Approximate values from a learned model for real and hypothetical materials (not calculations)

TaNi$_2$Ga/silicon(001) interface by ML-DFT (r2SCAN) -> interface energy 0.48 J/m²
dysprosium copper titanium oxide (Dy$_2$CuTiO$_6$) in P2$_1$/c, monoclinic by ML-r2SCAN+U (remark: without LO-TO splitting) -> highest zone-center phonon 691 cm⁻¹
Hf8Tl2C7 in R-3m by ML-DFT (r2SCAN) -> phonon-limited resistivity at 300 K 22.0 μΩ cm
Mg-ended potassium magnesium fluoride (001) (cubic perovskite type) with a zinc(0001) overlayer by ML-r2SCAN+rVV10 with HSE06 band edges -> electron barrier 4.55 eV
calcium gallium phosphide (Ca$_3$GaP$_3$) in Cmce, orthorhombic, at 300 kelvin by ML-DFT (r2SCAN) -> isotopically pure lattice thermal conductivity 2.70 W/(m K)
In0.1875Al0.8125As/In0.5Ga0.5P on In0.375Al0.625As(001) by ML-HSE06 + spin-orbit coupling (remark: this method failed a lab check) -> electron barrier from the first layer into the second -0.23 eV
calcium indium telluride (Ca$_3$In$_2$Te$_4$) in P$\bar{3}$m1, trigonal by ML-DFT (r2SCAN) -> electronic permittivity by r2SCAN 8.9
Sc$_2$Pd intermetallic in Fd$\bar{3}$m, cubic, (110) surface by ML-DFT (r2SCAN) -> surface energy 1.49 J/m²
titanium trialuminide gate on amorphous hafnium oxide, with 7 O/nm² at the interface by ML-DFT (r2SCAN) (remark: a learned potential made the glass) -> unrelaxed work of separation 3.09 J/m²
Zr$_3$HfSr$_4$Te$_4$O$_{24}$ in C2, monoclinic, at 300 kelvin by ML-r2SCAN+U -> isotopically pure lattice thermal conductivity 2.44 W/(m K)
HfRuPtCu intermetallic in Pmmm, orthorhombic by ML-DFT (r2SCAN) -> formation energy -0.61 eV per atom
Rb2SrPt2S5 in Pmc21 by ML-hybrid DFT (HSE06) -> predicted band gap 2.01 eV
BaLi2MgAl2F12 in Pmna, Cl on Al's site by ML-hybrid DFT (HSE06) (remark: further charges may be stable) -> transition level above valence band (0/-1) 4.73 eV
strontium iron vanadium oxide (Sr$_4$FeVO$_8$) in Cmmm, orthorhombic, (110) surface, from the bulk band edges by ML-r2SCAN+U -> ionization energy 3.63 eV
BiSrTe$_2$I (010) surface in Cmcm, orthorhombic by ML-r2SCAN+rVV10 -> ionization energy 5.56 eV
1L gallium selenide/hafnium(0001) by ML-r2SCAN+rVV10 -> unrelaxed work of separation 4.26 J/m²
Ir in Fm$\bar{3}$m, cubic, platinum dissolved at low concentration by ML-DFT (r2SCAN) -> heat of solution from its element 0.26 eV
sodium mercury phosphide (Na$_4$HgP$_2$) in R$\bar{3}$m, rhombohedral, (10$\bar{1}$0) surface by ML-r2SCAN+rVV10 -> ionization energy 3.11 eV
KNbOBr2Cl2 in C2 by ML-r2SCAN+rVV10 -> electron effective mass 2.68 electron masses
melt-quenched amorphous 41.8SiO$_2$·20.3La$_2$O$_3$·27.5MgO·10.5Y$_2$O$_3$ by ML-DFT (r2SCAN) (remark: a learned potential made the glass) -> formation energy -3.36 eV/atom
ZrNd$_2$As$_4$O$_{13}$ in P$\bar{1}$, triclinic by ML-DFT (r2SCAN) (remark: 4f levels left out) -> predicted band gap 4.27 eV
Fm-3m Cu(100) on P-4m2 InGaAs2(100) [zincblende (110)] by ML-r2SCAN+rVV10 with HSE06 band edges (remark: this method failed a lab check) -> electron barrier 0.02 eV
amorphous Si26Sb5Te52Se17 by ML-r2SCAN+D3 (remark: a learned potential made the glass) -> predicted gap without tail states 1.45 eV
amorphous BiO$_{0.91}$N$_{0.39}$ on top of 4H-SiC by ML-r2SCAN with hybrid band edges (remark: a learned potential made the glass; this method failed a lab check) -> electron barrier -0.91 eV